Values estimated by a neural network

Q: What does ML-r2SCAN meta-GGA give for Pd5Cu (Cmmm)?
A: The ε$_2$ at 633 nm is 18.5.